Learned estimates of DFT results for known or invented materials:

1. CeHf2Zn3In2Ga4N12 (space group Cm): ML-GW (G₀W₀@r²SCAN) predicted electronic band gap 2.22 eV
2. LaCd6Sn3N2 (space group Cmmm): ML-HSE06 hybrid DFT predicted electronic band gap 0.00 eV
3. RbTlPdBr4 (space group Pmmm): ML-HSE06 hybrid DFT predicted electronic band gap 2.34 eV
4. LaYO3 (space group P3m1): ML-HSE06 hybrid DFT predicted electronic band gap 5.60 eV
5. SrCo(AsO4)2 (space group C2/m): ML-HSE06 hybrid DFT predicted electronic band gap 2.45 eV
6. K3Mg3NpMo3S10 (space group C2/m): ML-HSE06 hybrid DFT predicted electronic band gap 1.76 eV
7. Ba5V4O15 (space group P63mc): ML-HSE06 hybrid DFT predicted electronic band gap 3.94 eV
8. Ga2TeS2 (space group I41md): ML-GW (G₀W₀@r²SCAN) predicted electronic band gap 3.54 eV
9. TlAgThSe3 (space group Imm2): ML-HSE06 hybrid DFT predicted electronic band gap 2.14 eV
10. RbSc2Cu2Sb3 (space group R-3m): ML-HSE06 hybrid DFT predicted electronic band gap 0.00 eV
11. Ca2WO5 (space group P-1): ML-HSE06 hybrid DFT predicted electronic band gap 4.56 eV
12. ZrTi2Nb6 (space group C2/m): ML-HSE06 hybrid DFT predicted electronic band gap 0.00 eV